This document contains no calculations or measurements, only machine-learned estimates of what each named method would give. Some random noise has been added.

Method: ML-estimated r2SCAN+rVV10; property: work of separation (relaxed separated slabs minus the joined interface, per unit area, with the impurity on its preferred side); structure: the Nb(110)/PtCoO2(01-12) junction incorporating 2.2 H atoms per square nanometre (remark: this method has passed no lab check, and failed one on pairs that react); value: about 3.8 J m-2.
For the interface between K(110) and TaN-terminated tungsten carbide-structured TaN(10-11) containing 5.7 atoms/nm² of Cl (remark: not checked against measurements), the relaxed interfacial work of separation expected from ML-estimated r2SCAN is 0.39 J m-2.
The ML-estimated r2SCAN number for the film-substrate work of separation (including relaxation, with the impurity remaining on the surface where it is more stable) of the Mo(110)-on-TiN(110) interface carrying 7.3 Al atoms per square nanometre (remark: not checked against measurements) is 3.06 J m-2.
Within ML-estimated r2SCAN+rVV10, the work of separation (relaxed separated slabs minus the joined interface, per unit area, with the impurity on its preferred side) for the Cu(001)/polar orthorhombic hafnia-structured HfO2(110) boundary decorated with O at 10.9 atoms per nm² (remark: this method failed a lab check: a work of adhesion's change between two substrates) comes to 1.7 J m-2.
In ML-estimated r2SCAN, the relaxed interfacial work of separation associated with an overlayer of Ti(0001) on ScN(001) with 6.0 atoms/nm² of F at the buried interface (remark: not checked against measurements) is about 1.4 J m-2.
Based on ML-estimated r2SCAN, the separation energy per unit area (after relaxation, impurity kept on the side that minimizes the energy) for CuAu(101) bonded to NaF(001) with 7.2e14 H atoms per square centimetre in between (remark: not checked against measurements) is estimated at 0.1 J m-2.
The ML-estimated r2SCAN best-site segregation energy (interface minus semiconductor interior) for the Ir/Si(111) interface with the Nb interstitial (remark: an idealized interface) is -2.9 eV.
Our ML-estimated r2SCAN estimate of the relaxed separation work (lower of the values for leaving the impurity on the film or on the substrate) for an overlayer of Rh(001) on corundum-structured Al2O3(0001) with a sheet density of 1.0e15 B atoms per cm² at the buried interface (remark: not checked against measurements) is 0.9 J m-2.
The short answer is that the ML-estimated HSE06 pairing energy (neutral defects, positive means attraction) for a defect pair of a Mg substitutional and interstitial F in diamond cubic elemental silicon is 2.25 eV.
Note on Cl on N's site next to Hf on B's site in h-BN (P63/mmc): pairing energy (neutral pair from neutral constituents, positive = bound) with ML-estimated HSE06 is about 3.93 eV.
What does ML-estimated HSE06 give for the binding energy Eb (isolated defects minus complex) for neutral pair from neutral constituents of the complex formed by zirconium on a lattice site and a copper interstitial in germanium (Ge)? 2.5 eV.
Method: ML-estimated HSE06; property: total binding energy (energy released on assembling the neutral cluster from isolated neutral defects); structure: the vacancy-centred P3InV cluster in diamond-cubic germanium; value: 5.07 eV.
Note that the ML-estimated HSE06 binding energy (positive if they attract) (between neutral defects) for Ba on Si's site next to interstitial H in zinc-blende SiGe (F-43m, an ordered alloy) is 2.1 eV.
For a system consisting of CuTe on Si(110) with substitutional N at the interface (remark: an idealized interface), the ML-estimated r2SCAN interfacial dopant segregation energy is about -3.65 eV.
Result for MgGa2O4(001) coated with Ru(0001), with Si at 7.2 atoms per nm² at the boundary (remark: not checked against measurements), ML-estimated r2SCAN level, relaxed separation work (lower of the values for leaving the impurity on the film or on the substrate): about 1.47 J m-2.
In the ML-estimated HSE06 description of the vacancy-dopant cluster P2V in Ge with Ag at an interstitial site attached (remark: all defects neutral), the interstitial-to-cluster binding energy is 3.9 eV.
Density functional theory with ML-estimated r2SCAN+rVV10 puts the work of adhesion (energy per area to part the interface into relaxed surfaces, leaving the impurity where the energy is lower) for the Cr(110)/Pd2Si(11-21) interface after the addition of B at a dose of 1.2e15 cm^-2 (remark: this method has passed no lab check, and failed one on pairs that react) at 2.7 J m-2.
Note that the ML-estimated r2SCAN+rVV10 relaxed work of separation (impurity left on the energetically preferred surface) for Au(111) on YVO4(100) with S at 1 monolayer coverage trapped beneath the film (remark: this method failed a lab check: a work of adhesion's change between two substrates) is about 0.5 J m-2.
